Task: estimate the ML-r2SCAN result for the (111) surface of PbHfF6 (Cmme).
Answer: surface energy 0.4 J m⁻²

Q: What does ML-r2SCAN give for the (010) surface of Hf3CSb (Cmcm)?
A: The surface energy is 1.4 J m⁻².